Machine-learning estimates, not calculations

crystal, space group, system, theory, remark, result
monoclinic ZrO2, -, P–vacancy defect pair (P(Zr)–v(O)), surrogate HSE06 hybrid DFT, shallow levels aren't counted, (-1/-2) defect level below the bottom of the conduction band 0.59 eV
wurtzite AlN, P63mc, vacancy of N next to interstitial Mn, ML-predicted HSE06 hybrid DFT, shallow levels aren't counted, (+3/+2) defect level below the bottom of the conduction band 4.42 eV